Learned estimates of DFT results (not simulated directly):

| crystal | symmetry | method | refractive index at long wavelengths |
|---|---|---|---|
| Cs₂RbK₂ReO₆ | C2/m | ML-r2SCAN shifted to the HSE06 gap | 1.9 |
| InYCu₂O₄ | P3̄m1 | ML-r2SCAN shifted to the HSE06 gap | 2.1 |
| Mo₆H₁₀CuN₈O₆ | P1̄ | ML-r2SCAN+rVV10 shifted to the HSE06 gap | 2.4 |
| SrMn2CuV2O9 | C2 | ML-r2SCAN+U shifted to the HSE06 gap | 2.1 |
| CoCa₂Mn₂Zn₅O₁₄(OH) | P1̄ | ML-r2SCAN+U shifted to the HSE06 gap | 2.1 |
| BaPr₂Tl₂As₂S₈ | Pca2₁ | ML-r2SCAN+rVV10 shifted to the HSE06 gap | 2.6 |
| Sr₃Mn₂Ge₄O₁₄ | C2 | ML-r2SCAN+U shifted to the HSE06 gap | 1.8 |
| O₂₂H₁₄I₂N₂ | Pnc2 | ML-r2SCAN+rVV10 shifted to the HSE06 gap | 1.7 |
| Mo10S3Br4Cl6O2 | Cmcm | ML-r2SCAN+rVV10 shifted to the HSE06 gap | 2.6 |
| SrAl₇Cd₇NiF₅₃ | I4₁md | ML-r2SCAN+U shifted to the HSE06 gap | 1.56 |
| Al₂ZnCdO₅ | P1̄ | ML-r2SCAN shifted to the HSE06 gap | 1.8 |
| C₈H₅F₂N₃S | P2₁/c | ML-r2SCAN+rVV10 shifted to the HSE06 gap | 1.8 |
| Sr₄Np(SCO)₈ | P2₁2₁2₁ | ML-r2SCAN+rVV10 shifted to the HSE06 gap | 2.0 |
| PdTe₂O₅ | Cmcm | ML-r2SCAN+rVV10 shifted to the HSE06 gap | 2.2 |
| Sr₂P₃ | P2₁/c | ML-r2SCAN+rVV10 shifted to the HSE06 gap | 3.0 |
| Se₂₁H₂₄O₁₁ | P1 | ML-r2SCAN+rVV10 shifted to the HSE06 gap | 2.1 |